Estimates, from a fitted model

Columns: ML-estimated volume per atom [Å³]; ML-estimated Debye temperature [K]; ML-estimated modulus of elasticity [GPa]
GdPPd3: 16.6, 231, 120
BS3Y: 19.4, 352, 80
K2NaFeF6: 14.5, 387, 62
CsLiZrSi6O15: 14.2, 536, 110
SbH9O3SF4: 10.6, 251, 18
Na2Mg3Se4O12: 13.2, 405, 79
Al2B3H7Si6O6: 13.8, 395, 43
Yb2MoSe: 23, 206, 90
HfSiTa: 17.2, 348, 270
ZnH36B12C4N2O32: 9.0, 388, 30
CoSiRh2: 12.6, 364, 220
Ba2Ce2Sn4OsO16: 14.0, 370, 150
Br5Ca3GeH3: 23, 209, 32
C2H2OTl (Cmcm): 13.3, 180, 21
Te0.15S0.85: 26, 176, 21
BiSeClS3: 25, 175, 31